Q: What does ML-r2SCAN meta-GGA give for amorphous 53.3Nb2O5-13.3La2O3-20TiO2-13.3SiO2 (mol%) (remark: a learned potential made the glass)?
A: The ε(0) is 22.0.

Task: estimate the ML-r2SCAN meta-GGA result for KCoIrS3 [P21/m, monoclinic].
Answer: hole mass 4.7 mₑ